## monoclinic Li2VO3(OH) [P21, No. 4], neutral H vacancy, H-rich
ML-r2SCAN results
E_f: 3.26 eV

## rhombohedral hafnium sulfide Hf2S3 [R-3m, No. 166], neutral S vacancy, S-rich
ML-r2SCAN results
E_f: 4.11 eV

## cubic SrGe7O12 [Im-3, No. 204], neutral Ge vacancy, Ge-rich
ML-r²SCAN+U results
E_f: 3.10 eV

## orthorhombic ZnInAsSe [I212121, No. 24], neutral Zn vacancy, Zn-rich
ML-r2SCAN results
E_f: 2.58 eV

## orthorhombic LiMnGeO4 [Imma, No. 74], neutral O vacancy, O-rich
ML-r²SCAN+U results
E_f: 4.00 eV

## cubic intermetallic LaIrIn2 [Fm-3m, No. 225], neutral La vacancy, La-rich
ML-r2SCAN results
E_f: 1.53 eV

## monoclinic Ga2C7O6 [C2/m, No. 12], neutral C vacancy, C-rich
ML-r2SCAN results
E_f: 0.33 eV

## CaPdS3 [Pnma], neutral S vacancy, S-rich
ML-r2SCAN results
E_f: 0.87 eV

## monoclinic ordered Ti0.5Zr0.5O2 [P21, No. 4], neutral O vacancy, O-rich
ML-r2SCAN results
E_f: 5.54 eV

## tetragonal KSiSe2 [P4/nmm, No. 129], neutral Si vacancy, Si-rich
ML-r²SCAN+rVV10 results
E_f: 1.28 eV

## tetragonal Sr4LaAsSe4 [P42/m, No. 84], neutral Se vacancy, Se-rich
ML-r²SCAN+rVV10 results
E_f: 5.00 eV

## orthorhombic BaGeO3 (barium metagermanate) [Pnma, No. 62], neutral O vacancy, O-rich
ML-r2SCAN results
E_f: 3.57 eV

## YTiO [P4/nmm], neutral O vacancy, O-rich
ML-r2SCAN results
E_f: 6.55 eV

## orthorhombic cerium platinum zirconium oxide Ce3PtZrO9 [Fmmm, No. 69], neutral O vacancy, O-rich
ML-r2SCAN results
E_f: 2.96 eV

## orthorhombic intermetallic Sr2Pa3 [Cmce, No. 64], neutral Sr vacancy, Sr-rich
ML-r2SCAN results
E_f: 1.55 eV

## WC [P-6m2], neutral C vacancy, C-rich
ML-r2SCAN results
E_f: 2.88 eV

## rhombohedral Fe2(SeO4)3 (ferric selenate) [R-3, No. 148], neutral O vacancy, O-rich
ML-r²SCAN+rVV10 results
E_f: 1.54 eV

## Sr2Ga6O11 [Pnnm], neutral Sr vacancy, Sr-rich
ML-r2SCAN results
E_f: 10.12 eV

## Sr3Ga2S6 [C2/c], neutral S vacancy, S-rich
ML-r2SCAN results
E_f: 2.63 eV

## cubic aluminum rhodium germanide Al4Rh7Ge6 [Im-3m, No. 229], neutral Ge vacancy, Ge-rich
ML-r2SCAN results
E_f: 1.26 eV

## Ba13Zr16O48 [Fm-3m], neutral O vacancy, O-rich
ML-r2SCAN results
E_f: 0.08 eV

## CaGaBi2 [P4/mmm], neutral Ga vacancy, Ga-rich
ML-r²SCAN+rVV10 results
E_f: -0.14 eV

## monoclinic SrGe2S3 [C2/m, No. 12], neutral S vacancy, S-rich
ML-r²SCAN+rVV10 results
E_f: 2.49 eV

## monoclinic cobalt copper silicide CoCu3Si4 [P21/m, No. 11], neutral Cu vacancy, Cu-rich
ML-r2SCAN results
E_f: 0.83 eV